# Surrogate-model predictions (not simulated directly)

Task: estimate the ML-r2SCAN result for the (100) facet of CaSc2Se4 (Fd-3m) (from the bulk band edges).
Answer: IP 5.70 eV

Q: What does ML-r2SCAN give for beryllium selenide (F-43m)?
A: The average linear thermal expansivity at T = 300 K is 7.7 ppm/°C.

Q: What does ML-r2SCAN+rVV10 give for the (20-21) facet of niobium monoselenide (P6_3/mmc)?
A: The work function φ is 3.93 eV.

Q: What does ML-r2SCAN give for Sr3Pd4H12 (P4/mmm)?
A: The electron-phonon resistivity at 300 K is 10.1 uOhm cm.

Q: What does ML-r2SCAN+rVV10 give for amorphous Ta2O5–SiO2–Al2O3 (56.8 mol% Ta2O5, 40 mol% SiO2, 3.2 mol% Al2O3) (remark: a learned potential made the glass)?
A: The mass density ρ_m is 6.04 g/cm3.

Q: What does ML-r2SCAN give for Zr6AlZn2Co9 (P4/mmm)?
A: The bulk modulus K is 144 GPa.

Q: What does ML-r2SCAN give for (NO2)Ru6(SO4)5F15 (P1)?
A: The G is 14.4 GPa.

Q: What does ML-r2SCAN give for Sr2Np2GaAgN5 (P4mm)?
A: The G is 53 GPa.

Q: What does ML-HSE06 give for Cs3RbTiTl4F12 (C2/m)?
A: The optical dielectric constant is 2.60.

Task: estimate the ML-r2SCAN+rVV10 with HSE06 band edges result for an Ag(110)/BaHfN2(001) stack (remark: this method failed a lab check).
Answer: Schottky barrier Φ_n 1.07 eV

Task: estimate the ML-r2SCAN result for amorphous SiO2/HfO2 with an oxide layer of 50% Ra and 50% P (remark: a learned potential made the glass; this method failed a lab check; the HfO2 is largely crystalline).
Answer: change in threshold voltage -0.846 V

Task: estimate the ML-r2SCAN+rVV10 result for amorphous Ga2O3–TiO2–SiO2 (24.2 mol% Ga2O3, 43.5 mol% TiO2, 32.3 mol% SiO2) (remark: a learned potential made the glass).
Answer: mass density ρ_m 3.74 g/cm3

Task: estimate the ML-r2SCAN result for the NbB/F-terminated diamond(110) interface.
Answer: interface energy -2.44 J/m^2

Q: What does ML-r2SCAN give for Gd(SO4)(OH) (P21/c)?
A: The average electron effective mass is 33 m_e.

Task: estimate the ML-RPBE result for the (131) facet of RhPd2 (Cmcm).
Answer: E_ads of OH (RPBE) 0.44 eV

Q: What does ML-r2SCAN with HSE06 band edges give for the Ti3Au/F-terminated diamond(110) interface (remark: this method failed a lab check)?
A: The Schottky barrier Φ_n is 0.82 eV.